Machine-learning estimates, not calculations

CuAu3 (100)/V8N (100) interface
functional: surrogate r²SCAN+rVV10
work of separation: 4.18 J/m²

Ge (100)/Rb2Se3 (010) interface
functional: surrogate r²SCAN+rVV10
work of separation: 0.75 J/m²

Fm-3m Cu(110) on I4/mcm Mo2B(001)
functional: surrogate r²SCAN+rVV10
work of separation: 3.85 J/m²

MoN (11-20)/Mg2NF (101) interface
functional: surrogate r²SCAN+rVV10
remark: this method failed a lab check: work of separation
work of separation: 1.42 J/m²

Ti3InN (100)/BaTe3 (001) interface
functional: surrogate r²SCAN+rVV10
remark: this method failed a lab check: work of separation
work of separation: 2.41 J/m²

TiH2 (101)/GaP (100) interface
functional: surrogate r²SCAN+rVV10
remark: this method failed a lab check: work of separation
work of separation: 1.71 J/m²

V (110) on a rock salt-type NbN (001) substrate
functional: surrogate r²SCAN+rVV10
remark: this method has passed no lab check, and failed one on pairs that react
work of separation: 3.7 J/m²

Ti2N (210)/V3B2 (100) interface
functional: surrogate r²SCAN+rVV10
work of separation: 5.48 J/m²

Ni3B (010)/Mo5Si3 (110) interface
functional: surrogate r²SCAN+rVV10
work of separation: 5.23 J/m²

Ta2Se (001)/AlTi4N3 (0001) interface
functional: surrogate r²SCAN+rVV10
work of separation: 2.2 J/m²

Nb3B2 (100)/cubic GaN (100) interface
functional: surrogate r²SCAN+rVV10
remark: this method failed a lab check: work of separation
work of separation: 4.82 J/m²

HfB2 (10-11)/Ba3SnO (110) interface
functional: surrogate r²SCAN+rVV10
work of separation: 1.3 J/m²

P63/mmc WS2(0001) on I41/amd SrCu2O2(101)
functional: surrogate r²SCAN+rVV10
work of separation: 0.49 J/m²

Mg (0001) on a cubic perovskite-type SrMoO3 (110) substrate
functional: surrogate r²SCAN+rVV10
remark: this method has passed no lab check, and failed one on pairs that react
work of separation: 1.48 J/m²

β-Co (111)/NbB (001) interface
functional: surrogate r²SCAN+rVV10
work of separation: 4.26 J/m²

HfMo2 (110)/ZnTe (110) interface
functional: surrogate r²SCAN+rVV10
remark: this method failed a lab check: work of separation
work of separation: 2.25 J/m²